gold gallium oxide AuGaO2 (R-3m) | ML-r2SCAN, averaged at 300 K, over all directions | mean hole mass: 0.56 mₑ
Y9In3Te6N8 (P1) | ML-r2SCAN | hole mass: 0.62 m_e
K2WO3(TeO3) (P21/c) | ML-r2SCAN | hole mass: 5.1 m_e
Er3Sn3Te10F (P21/c) | ML-r2SCAN | hole mass: 0.61 m_e
Ca4Mn3Cr(PO4)4 (Pm) | ML-r2SCAN+U | hole mass: 12.5 m_e
DySBr (Pmmn) | ML-r2SCAN+rVV10 | hole mass: 0.87 m_e
cesium platinum oxide Cs2PtO2 (I4/mmm) | ML-r2SCAN+rVV10 | hole mass: 8.5 m_e
Pb2IClF2 (P4mm) | ML-r2SCAN+rVV10 | hole mass: 1.11 m_e
K2PuFe3Re3F24 (Imm2) | ML-r2SCAN+U | hole mass: 30.9 m_e
calcium lanthanum bismuth telluride CaLaBiTe (R3m) | ML-r2SCAN+rVV10 | hole mass: 0.50 m_e
Mn3Fe2RuO9 (R-3) | ML-r2SCAN+U+rVV10 | hole mass: 3.4 m_e
Cs2Pt3USe6 (Fmmm) | ML-r2SCAN | hole mass: 4.8 m_e